Task: estimate the ML-DFT-HSE06 result for amorphous Si47Ti37Y16 oxide (remark: a learned potential made the glass).
Answer: predicted band gap including tail states 4.5 eV

Task: estimate the ML-DFT-r2SCAN result for amorphous Y54Si46 oxide (remark: a learned potential made the glass).
Answer: predicted band gap including tail states 4.6 eV